Surrogate-model predictions

We ran ML-predicted r²SCAN+rVV10 on hexagonal Tc(0001) covered by hexagonal Ru7B3(0001) and found that its separation work is 5.43 J m-2.
When cubic Nb(110) covered by tetragonal Pt3Ge(101) is calculated with ML-predicted r²SCAN+rVV10, the separation work is 4.69 J m-2.
When cubic LiGa(100) covered by cubic TiRe(111) is calculated with ML-predicted r²SCAN+rVV10, the separation work is 3.49 J m-2.
When TiN(001)/Si-terminated Mo3Si(110) is calculated with ML-predicted r²SCAN+rVV10 (remark: this method has passed no lab check, and failed one on pairs that react), the ideal work of separation (W_sep) is 1.75 J m-2.
When orthorhombic CdP2(100) covered by orthorhombic BiTaO4(010) is calculated with ML-predicted r²SCAN+rVV10, the separation work is 0.77 J m-2.
We ran ML-predicted r²SCAN+rVV10 on cubic ZrB12(110) covered by cubic ScB12(110) and found that its separation work is 6.03 J m-2.
When Pd(111)/Ti-terminated Ti3AlC2(0001) is calculated with ML-predicted r²SCAN+rVV10 (remark: this method has passed no lab check, and failed one on pairs that react), the ideal work of separation (W_sep) is 5.59 J m-2.
When hexagonal BeO(10-10) covered by tetragonal BaTiO3(110) is calculated with ML-predicted r²SCAN+rVV10, the separation work is 1.43 J m-2.
When CoAl(110)/α-silicon nitride-structured Si3N4(0001) is calculated with ML-predicted r²SCAN+rVV10 (remark: this method failed its lab check), the ideal work of separation (W_sep) is 2.35 J m-2.
We ran ML-predicted r²SCAN+rVV10 on rhombohedral MgPSe3(0001) covered by orthorhombic NiSb2(010) (remark: this method failed a lab check: work of separation) and found that its separation work is 0.26 J m-2.
We ran ML-predicted r²SCAN+rVV10 on Mo(110)/NiGe(011) (remark: this method has passed no lab check, and failed one on pairs that react) and found that its ideal work of separation (W_sep) is 3.43 J m-2.
We ran ML-predicted r²SCAN+rVV10 on rhombohedral AgScO2(0001) covered by hexagonal MoSe2(0001) and found that its separation work is 0.96 J m-2.